To the reader: each result here is what a machine-learned model estimates the named functional would give, not a calculation or measurement. Some random noise has been added.

Going by surrogate HSE06, the defect-pair binding energy (all species neutral, positive for attraction) for the 1NN complex of Al at an interstitial site with Co on the Ga sublattice in zinc-blende GaAs should be about 1.7 eV.
The surrogate r2SCAN+rVV10 number for the relaxed interfacial work of separation of Ru(0001) on Ga-ended 211 MAX-type Ti2GaC(0001) with C at 0.56 monolayer coverage between them (remark: this method has passed no lab check, and failed one on pairs that react) is about 3.42 J/m².
With exchange and correlation described by surrogate HSE06, the pair binding energy (neutral charge states, negative if unbound) for the nearest-neighbour configuration of the Sb_As substitutional defect and substitutional Ba on the In site in InGaAs2 is 0.1 eV.
Result for Hf-ended aluminium diboride-type HfB2(0001) covered first with F at a dose of 2.6e14 cm^-2 and then with In(101) (remark: not checked against measurements), surrogate r2SCAN level, separation energy per unit area (after relaxation, impurity kept on the side that minimizes the energy): about 1.95 J/m2.
For reference, the surrogate r2SCAN interfacial segregation energy (energy at the preferred interface site, taking the semiconductor interior as zero) for an extra Ni atom between lattice sites at the interface of Si(110) with an overlayer of Cu (remark: an idealized interface) is -1.46 eV.
Within the surrogate HSE06 approximation, the neutral binding energy (referenced to the two isolated neutral defects, positive if pairing is favoured) for the nearest-neighbour pair of the Ti_Ca substitutional defect and the Br_F substitutional defect in fluorite CaF2 takes the value 0.5 eV.
Note on an extra Mn atom between lattice sites and an interstitial Mo atom on neighbouring sites in HfO2 (P21/c) (remark: all defects neutral): defect-pair binding energy with surrogate HSE06 is 0.8 eV.
